Estimates, from a fitted model

ML-estimated thermal conductivity k [W/(cm K)]:
KY(TeO4)2, 0.0289
Ca2.958Mn0.003Fe0.099Al1.94Si2.4C0.6O12, 0.054
Pnma TlLi2I3, 0.00361
BeAl1.97Cr0.03O4, 0.268
K9ZnInTe7, 0.0076
KAg5Se3, 0.00250
CsAg9Te5, 0.00187
scandium pyrogermanate, 0.072
Na2Gd2ZnGe4O12F2, 0.0172
Al3O, 0.243
Na2ZrWS6, 0.0127
HoPH4, 0.0367
Cs9InTe6, 0.00479
CrTeS, 0.0371
RbCu4Sb12, 0.0413
YbCuSn, 0.123
KH7O4, 0.0164
Ca2ZnTe3, 0.0112
tetragonal CsFe2Si2 (I4/mmm), 0.0387
BiOPdSe, 0.0132
ScCuSb, 0.150
Cu3NbS3.42Se0.58, 0.0282
LaCuMnO, 0.0422
NaBrI2, 0.0066